ML estimates for materials that may not exist.

In3PbNbO9 [P21/m]
functional: ML-r2SCAN shifted to the HSE06 gap with spin–orbit coupling
long-wavelength index of refraction: 2.22

Mn3(V2O7)2 [P-1]
functional: ML-r2SCAN+U shifted to the HSE06 gap
long-wavelength index of refraction: 2.40

BaAg2SnSe3S [Cm]
functional: ML-r2SCAN+rVV10 shifted to the HSE06 gap
long-wavelength index of refraction: 2.61

Rb2ThU3O12 [R-3m]
functional: ML-r2SCAN shifted to the HSE06 gap
long-wavelength index of refraction: 1.92

InGa3Se6 [P-1]
functional: ML-r2SCAN shifted to the HSE06 gap
long-wavelength index of refraction: 2.65

Rb2MnH9 [P-62m]
functional: ML-r2SCAN shifted to the HSE06 gap
long-wavelength index of refraction: 1.65

C14H15BrO4S [P-1]
functional: ML-r2SCAN+rVV10 shifted to the HSE06 gap
long-wavelength index of refraction: 1.74

ErScS2Br2 [P2/m]
functional: ML-r2SCAN+rVV10 shifted to the HSE06 gap
long-wavelength index of refraction: 2.20